# A fitted model's guesses

| crystal | space group | functional | remark | result |
|---|---|---|---|---|
| SiYScON glass (24.1 at.% Si, 6.6 at.% Y, 5.8 at.% Sc, 57.2 at.% O and 6.4 at.% N) | - | ML-r2SCAN | a learned potential made the glass | predicted electronic band gap taking tail states into account 3.86 eV |
| LuSe2 | #129 | ML-r2SCAN+rVV10 | - | shear modulus 40.5 GPa |